Estimates, from a fitted model

ML-estimated band gap [eV]
BiCu2P2S7 | 1.62
gadolinium zinc gallium selenide GdZn2GaSe5 | 2.28
Tl2HgGeSe4 | 1.31
Rb3Ti2Br8.1In0.9 | 1.33
BaLi2SnSe3.99Ge0.01 | 2.20
Na4SnSe3.6Pt0.4 | 1.71
KHg2Te4In | 1.14
zinc fluoride Zn2F5 | 4.73
K2La4O7 | 4.89
bismuth yttrium vanadium oxide Bi0.7Y0.3VO4 | 2.60
potassium zirconium tungsten oxide KZr0.19W1.81O6 (Fd-3m) | 3.39
Na2Sn2Sr3S8 | 2.70
BP0.95As0.05O4 | 8.15
I-42d KGa1.94Al0.06CuSe4 | 1.85
cesium indium tin iodide Cs2In0.1Sn0.9I5.91 (Fm-3m) | 1.22
Y2MgZrO6 | 5.51